Predictions of a model fitted to DFT for real and hypothetical materials (not calculations)

With ML-r2SCAN, we obtain for Al3BaCu (#129) a plasma frequency of 4.68 eV. Calculations on GaPt6Zn (#123) with ML-r2SCAN yield a plasma frequency of 5.46 eV. Calculations on AsHoMn2Sb (#129) with ML-r2SCAN yield a plasma frequency of 2.06 eV. With ML-r2SCAN+rVV10, we obtain for Ba8Ni3Ir (R-3m) a plasma frequency of 2.24 eV. With ML-r2SCAN, we obtain for Si3Ti (#10) a plasma frequency of 3.43 eV. With ML-r2SCAN, we obtain for CdInNb2W8 (#65) a plasma frequency of 3.93 eV. Calculations on LaNi9Y2 (#65) with ML-r2SCAN yield a plasma frequency of 3.08 eV. With ML-r2SCAN, we obtain for Au3Ba2Zn2 (#63) a plasma frequency of 3.17 eV.